Estimates, from a fitted model

For each compound: ML-estimated forbidden gap [electronvolts]; ML-estimated Debye temperature θ_D [K]; ML-estimated thermal conductivity [W/(m K)]; ML-estimated incompressibility [GPa]; ML-estimated volume per atom [Å³]
LiLuS2 | 3.70 305 3.52 54 19.77
Tl0.9In0.49Sn0.51Se2 | 1.29 147 0.428 25 28.3
Sn2ZnCl6 | 3.96 169 0.65 20 26.9
ordered Al0.5Ga0.5TlSe2 | 1.72 170 0.56 30 26.3
Ca4NaTa3O12 | 4.81 465 1.87 130 12.74
RbFeS1.4O0.6 | 1.43 227 2.40 31 24.0
ZrSe1.92S0.08 | 1.12 220 4.86 36 25.0
TlHoTe2 | 0.98 157 0.96 33 33.5
CsTmSn2Se2.4Te3.6 | 1.13 140 0.486 19 34.9
P63/mmc KCdAs | 0.49 214 2.77 31 28.3
Sr0.83Ba0.17ReH9 | 3.69 301 2.09 26 9.89
B0.4Al0.6N | 5.91 1054 25.2 230 9.04
GdCa3Cd4O10 | 3.17 369 1.82 120 13.94
PdS3Si | 2.04 226 8.3 26 21.0
PbICl | 3.15 121 0.500 25 31.2
Tl0.7Li0.3B3P2Se10 | 2.24 176 1.41 21 24.2
Mg0.1Zn0.9P0.02O | 3.50 434 11.1 140 12.08
Re2TeI2O11 | 2.44 210 1.56 32 16.89
R-3 Mn0.96Pd0.04PSe3 | 2.22 195 6.3 33 23.7
Sr2PdO4 | 1.26 411 2.83 120 14.03
Cs2TeZrO6 | 3.78 424 3.43 110 15.48
Cu1.74Ag0.26ZnSnSe4 | 1.00 241 2.25 59 23.3
Sb0.14Bi0.86SeI | 1.33 127 0.59 22 32.2
KVCoO4 | 1.84 359 2.25 51 14.81